| Formula | Theory | Electron barrier [eV] |
|---|---|---|
| Mg(0001) on SiC(11−20) (4H structure) | ML-r2SCAN+rVV10 with HSE06 band edges | 1.5 |
| CuPd(110) coating on corundum-structured alumina(0001) | ML-r2SCAN+rVV10 with HSE06 band edges | 5.5 |
| silver(001) coating on lithium niobate (11−20) | ML-r2SCAN+rVV10 with HSE06 band edges | 0.7 |
| palladium(001) coating on lithium gallate (100) | ML-r2SCAN+rVV10 with HSE06 band edges | 2.2 |
| V(110) on KCl(001) (rock salt structure) | ML-r2SCAN+rVV10 with HSE06 band edges | 1.4 |
| Zr(0001) on ZrO2(100) (polar orthorhombic hafnia structure) | ML-r2SCAN+rVV10 with HSE06 band edges | 1.1 |
| CoAl(110) on MoO3(100) (molybdite structure) | ML-r2SCAN+rVV10 with HSE06 band edges | 0.3 |
| tantalum(110) coating on zinc tungstate (010) | ML-r2SCAN+rVV10 with HSE06 band edges | 0.4 |
| gold(111) coating on thorium dioxide (110) | ML-r2SCAN+rVV10 with HSE06 band edges | 4.3 |
| cobalt(0001) coating on cadmium fluoride (111) | ML-r2SCAN+rVV10 with HSE06 band edges | 0.5 |
| bismuth(0001) coating on lanthanum gallate (120) | ML-r2SCAN+rVV10 with HSE06 band edges | 2.4 |
| vanadium(110) coating on gallium nitride (10−10) | ML-r2SCAN+rVV10 with HSE06 band edges | 1.0 |
| AgMg(110) coating on lanthanum indate (100) | ML-r2SCAN+rVV10 with HSE06 band edges | 1.1 |
| iridium(001) coating on potassium chloride (110) | ML-r2SCAN+rVV10 with HSE06 band edges | 2.9 |
| Pt3Sn(111) coating on beryllium aluminate (100) | ML-r2SCAN+rVV10 with HSE06 band edges | 5.6 |
| Al(111) on Ti-ended PbTiO3(100) (tetragonal perovskite structure) | ML-r2SCAN+rVV10 with HSE06 band edges | 0.4 |
| CuAu(101) coating on magnesium orthosilicate (100) | ML-r2SCAN+rVV10 with HSE06 band edges | 3.8 |
| tungsten(110) coating on diamond-structured carbon(111) | ML-r2SCAN+rVV10 with HSE06 band edges | 4.1 |
| hafnium(0001) coating on TiO2-terminated barium titanate (001) | ML-r2SCAN+rVV10 with HSE06 band edges | -0.1 |
| platinum(111) coating on magnesium silicon nitride (100) | ML-r2SCAN+rVV10 with HSE06 band edges | 3.7 |
| antimony(0001) coating on potassium chloride (110) | ML-r2SCAN+rVV10 with HSE06 band edges | 3.5 |
| thallium(0001) coating on Hf-terminated strontium hafnate (101) | ML-r2SCAN+rVV10 with HSE06 band edges | 2.4 |
| ruthenium(0001) coating on ZrO2-terminated barium zirconate (001) | ML-r2SCAN+rVV10 with HSE06 band edges | 1.8 |
| tungsten(110) coating on lanthanum gallate (100) | ML-r2SCAN+rVV10 with HSE06 band edges | 1.6 |